A fitted model's guesses for materials that may not exist (not first-principles results):

ML-r2SCAN gives a dilute La solute in Ag (Fm-3m) a solution energy referenced to the solute's elemental chemical potential of 0.0 eV.
ML-r2SCAN+rVV10 predicts that a dilute Au solute in C (P6$_{3}$/mmc) has a solution energy referenced to the solute's elemental chemical potential of 7.2 eV.
ML-r2SCAN+rVV10 gives a dilute Sn solute in Bi (R-3m) a solution energy referenced to the solute's elemental chemical potential of 0.2 eV.
ML-r2SCAN gives a dilute Ru solute in Al (Fm$\bar{3}$m) a solution energy referenced to the solute's elemental chemical potential of -1.8 eV.